Estimates for ideal, clean interfaces

- P6_3/mmc Sr(10-11)/P4/mbm V3B2(100) interface: ML-predicted r2SCAN+rVV10 separation work 2.04 J/m2